# Learned estimates of DFT results for real and hypothetical materials (not calculations)

Formula; Method; Remark; Density [g cm⁻³]
a-Ge17S27Te56; ML-r2SCAN+rVV10; a learned potential made the glass; 4.68